{"compound": "SrAl2Nb2O9", "space_group": "P-1", "method": "ML-r²SCAN", "enthalpy of formation [eV/atom]": -3.14}
{"compound": "SrNb2AsPO11", "space_group": "R3", "method": "ML-GW (G₀W₀@r2SCAN)", "predicted VBM–CBM gap [eV]": 4.68}
{"compound": "Ga8Nb7SbO32 (010)", "space_group": "Cm", "method": "ML-r²SCAN", "surface formation energy [J m-2]": 1.12}
{"compound": "Li4Al3Ge3O12Br", "space_group": "P-43n", "method": "ML-r²SCAN", "remark": "without LO-TO splitting", "maximum zone-center phonon frequency (no LO-TO splitting) [1/cm]": 919}
{"compound": "KMgF3 (110) (Pm-3m)/RuSb2 (110) (Pnnm)", "method": "ML-r2SCAN+rVV10", "remark": "this method failed a lab check", "W_sep [J m-2]": 0.38}
{"compound": "VAu2/β-Ga2O3 (-201) stack", "method": "ML-r²SCAN", "interface energy E_int [J m-2]": 0.56}
{"compound": "Si0.8La0.2O1.429N0.314 glass", "method": "ML-r²SCAN", "remark": "a learned potential made the glass", "formation energy per atom [eV/atom]": -2.69}
{"compound": "largely disordered LaNi gate on amorphous Al2O3", "method": "ML-r²SCAN", "remark": "a learned potential made the glass; this method failed a lab check", "effective work function [eV]": 3.22}
{"compound": "ZrSiSe/1L SnO", "method": "ML-r2SCAN+rVV10 with HSE06 band edges", "remark": "this method failed a lab check", "n-type Schottky barrier [eV]": 2.33}
{"compound": "Hf4H17C8S4NO2", "space_group": "R3c", "method": "ML-r2SCAN+rVV10", "predicted VBM–CBM gap [eV]": 3.09}
{"compound": "Ge2ZnCoTe", "space_group": "P4/mmm", "method": "ML-r2SCAN+rVV10", "Drude plasma energy ħΩ_p [eV]": 3.45}
{"compound": "Ta2Mo2O11 (0001)", "space_group": "R-3m", "system": "from the bulk band edges", "method": "ML-HSE", "valence band maximum below the vacuum level [eV]": 9.76}
{"compound": "Cs4NpP3O11", "space_group": "P21/c", "method": "ML-r2SCAN and r2SCAN+rVV10", "low-frequency dielectric constant": 8.2}
{"compound": "ZnBe13S15", "space_group": "Cm", "method": "ML-HSE", "predicted VBM–CBM gap [eV]": 2.06}
{"compound": "Cs6K5Tl9Te10", "space_group": "C2/m", "method": "ML-r2SCAN+rVV10", "incompressibility [GPa]": 15.7}
{"compound": "amorphous Ti0.6Ho0.4O1.31N0.33 on 3C-SiC", "method": "ML-r2SCAN with hybrid band edges", "remark": "a learned potential made the glass; this method failed a lab check; 4f levels left out", "ΔEc (barrier for electrons) [eV]": 1.14}
{"compound": "Pd (111)/1L PdSe2", "method": "ML-r2SCAN+rVV10 with HSE06 band edges", "remark": "this method failed a lab check", "n-type Schottky barrier [eV]": 1.03}
{"compound": "Li4La3BiS8", "space_group": "R-3m", "method": "ML-r²SCAN", "effective mass of a hole (m*h) [m_0]": 0.99}
{"compound": "Ti", "space_group": "P63/mmc", "system": "single copper impurity atom", "method": "ML-r²SCAN", "enthalpy of solution from the pure element [eV]": 0.38}
{"compound": "C24H19AsO5S", "space_group": "P1", "method": "ML-r2SCAN+rVV10", "incompressibility [GPa]": 11.6}
{"compound": "Sc9Cu8Si12Ni4", "space_group": "Immm", "system": "(105) surface", "method": "ML-RPBE", "RPBE adsorption energy of S [eV]": -2.25}
{"compound": "BaMg2As2 (10-11) (P-3m1)/MoSe2 (0001) (P63/mmc)", "method": "ML-r2SCAN+rVV10 with HSE06 band edges", "VBM of BaMg2As2 relative to MoSe2 [eV]": 0.94}
{"compound": "Mo9O11", "space_group": "P63/m", "system": "(10-10) surface", "method": "an ML model of the study of adsorption in HSE06+D4 (starting from r2SCAN+rVV10's structures)", "E_ads(S) from HSE06+D4 [eV]": -1.47}
{"compound": "WCr7O24", "space_group": "R3", "method": "ML-r2SCAN+U", "incompressibility [GPa]": 17.3}
{"compound": "Ba2Si5N8 (100)", "space_group": "Pmn21", "system": "from the bulk band edges", "method": "ML-HSE", "valence band maximum below the vacuum level [eV]": 5.74}
{"compound": "Tl3CrF6", "space_group": "P63mc", "method": "ML-r²SCAN", "enthalpy of formation [eV/atom]": -2.43}
{"compound": "amorphous Al0.9Ge0.1O1.55 on GaAs", "method": "ML-r2SCAN with hybrid band edges", "remark": "a learned potential made the glass; this method failed a lab check", "ΔEc (barrier for electrons) [eV]": 1.95}
{"compound": "BeNbV3Ge3 (0001)", "space_group": "P63/mmc", "method": "ML-r²SCAN", "surface formation energy [J m-2]": 1.83}
{"compound": "Al-ended aluminium diboride-type AlB2 (10−14)–Na (110) interface", "method": "ML-r2SCAN+rVV10", "remark": "this method failed a lab check", "W_sep [J m-2]": 1.24}
{"compound": "VTi2C2", "space_group": "R-3m", "method": "ML-r²SCAN", "Drude plasma energy ħΩ_p [eV]": 3.37}
{"compound": "AgYTe2 (001) (P-421m)/RbDyO2 (0001) (R-3m)", "method": "ML-r2SCAN+rVV10", "remark": "this method failed a lab check", "W_sep [J m-2]": 0.27}
{"compound": "monoclinic tungsten trioxide-type WO3 (001)–Pt (001) interface", "method": "ML-r2SCAN+rVV10 with HSE06 band edges", "n-type Schottky barrier [eV]": 0.34}